Rb2HgSnSe4 in I-42m by ML-r2SCAN shifted to the HSE06 gap => absorption threshold for vertical transitions at α = 1 μm⁻¹ 2.5 eV
Tl2TcF6 in P-31m by ML-r2SCAN shifted to the HSE06 gap => absorption threshold for vertical transitions at α = 1 μm⁻¹ 4.2 eV
C12H10Y2O in Pc by ML-r2SCAN+rVV10 shifted to the HSE06 gap => absorption threshold for vertical transitions at α = 1 μm⁻¹ 3.5 eV
MgZnTe2 in P1 by ML-r2SCAN shifted to the HSE06 gap => absorption threshold for vertical transitions at α = 1 μm⁻¹ 2.7 eV
Ba3(AsO4)2 in P2/m by ML-r2SCAN shifted to the HSE06 gap => absorption threshold for vertical transitions at α = 1 μm⁻¹ 6.5 eV
AgAuF6 in R-3 by ML-r2SCAN shifted to the HSE06 gap => absorption threshold for vertical transitions at α = 1 μm⁻¹ 1.6 eV
Li2UGe5O10 in P42212 by ML-r2SCAN shifted to the HSE06 gap + SOC => absorption threshold for vertical transitions at α = 1 μm⁻¹ 3.0 eV
Na2HfF6 in P-3m1 by ML-r2SCAN shifted to the HSE06 gap => absorption threshold for vertical transitions at α = 1 μm⁻¹ 9.5 eV
TiGeRuO6 in Pmn21 by ML-r2SCAN shifted to the HSE06 gap => absorption threshold for vertical transitions at α = 1 μm⁻¹ 2.0 eV
AgBiOS in P4/nmm by ML-r2SCAN shifted to the HSE06 gap + SOC => absorption threshold for vertical transitions at α = 1 μm⁻¹ 1.3 eV
Ba2SiSe3S in P21 by ML-r2SCAN shifted to the HSE06 gap + SOC => absorption threshold for vertical transitions at α = 1 μm⁻¹ 3.5 eV
CsAg3O2 in P-3m1 by ML-r2SCAN shifted to the HSE06 gap => absorption threshold for vertical transitions at α = 1 μm⁻¹ 2.9 eV
K2AgAsCl6 in R-3 by ML-r2SCAN+rVV10 shifted to the HSE06 gap => absorption threshold for vertical transitions at α = 1 μm⁻¹ 3.4 eV
GaSnICl2 in P1 by ML-r2SCAN+rVV10 shifted to the HSE06 gap => absorption threshold for vertical transitions at α = 1 μm⁻¹ 3.2 eV
LiCuS in R-3m by ML-r2SCAN+rVV10 shifted to the HSE06 gap => absorption threshold for vertical transitions at α = 1 μm⁻¹ 2.2 eV
CsAuC3ClF9 in P213 by ML-r2SCAN shifted to the HSE06 gap => absorption threshold for vertical transitions at α = 1 μm⁻¹ 6.0 eV
Rb2CdGeSe4 in I-42m by ML-r2SCAN+rVV10 shifted to the HSE06 gap => absorption threshold for vertical transitions at α = 1 μm⁻¹ 3.1 eV
K6Cd3Ga4Ge3S30 in Cc by ML-r2SCAN+rVV10 shifted to the HSE06 gap => absorption threshold for vertical transitions at α = 1 μm⁻¹ 3.4 eV
KV3Zn2InHO12 in P-1 by ML-r2SCAN shifted to the HSE06 gap => absorption threshold for vertical transitions at α = 1 μm⁻¹ 4.7 eV
LiTiVO4 in P4322 by ML-r2SCAN+U shifted to the HSE06 gap => absorption threshold for vertical transitions at α = 1 μm⁻¹ 2.6 eV
KFrSnF6 in P2/c by ML-r2SCAN shifted to the HSE06 gap => absorption threshold for vertical transitions at α = 1 μm⁻¹ 7.8 eV
Ca(N3)2 in P21/m by ML-r2SCAN shifted to the HSE06 gap => absorption threshold for vertical transitions at α = 1 μm⁻¹ 5.2 eV
Fe3ZnMgO6 in C2/c by ML-r2SCAN+U shifted to the HSE06 gap => absorption threshold for vertical transitions at α = 1 μm⁻¹ 1.8 eV
Ag2Hg6Sb5PtBr15 in P-1 by ML-r2SCAN+rVV10 shifted to the HSE06 gap => absorption threshold for vertical transitions at α = 1 μm⁻¹ 2.1 eV
AuVTe2 in P63/mmc by ML-r2SCAN shifted to the HSE06 gap => absorption threshold for vertical transitions at α = 1 μm⁻¹ 1.1 eV
Ra2CdAs2 in Cmc21 by ML-r2SCAN+rVV10 shifted to the HSE06 gap => absorption threshold for vertical transitions at α = 1 μm⁻¹ 0.9 eV
C26H26Br2Cl4O2 in P-1 by ML-r2SCAN+rVV10 shifted to the HSE06 gap => absorption threshold for vertical transitions at α = 1 μm⁻¹ 4.5 eV
BaAgScSeO2 in Cmcm by ML-r2SCAN shifted to the HSE06 gap => absorption threshold for vertical transitions at α = 1 μm⁻¹ 2.8 eV
RbBeH3 in Pm-3m by ML-r2SCAN shifted to the HSE06 gap => absorption threshold for vertical transitions at α = 1 μm⁻¹ 5.3 eV
LiBeN in Cmce by ML-r2SCAN shifted to the HSE06 gap => absorption threshold for vertical transitions at α = 1 μm⁻¹ 4.2 eV
Pb2AcPaS6 in R3 by ML-r2SCAN+rVV10 shifted to the HSE06 gap => absorption threshold for vertical transitions at α = 1 μm⁻¹ 3.0 eV
Rb3SrHP2O8 in C2/m by ML-r2SCAN shifted to the HSE06 gap => absorption threshold for vertical transitions at α = 1 μm⁻¹ 7.7 eV